Q: What does ML-r2SCAN give for Ru3Zr on amorphous Al2O3 with 7 O/nm² between them (remark: a learned potential made the glass; this method failed a lab check)?
A: The effective work function of the metal on the dielectric is 4.85 eV.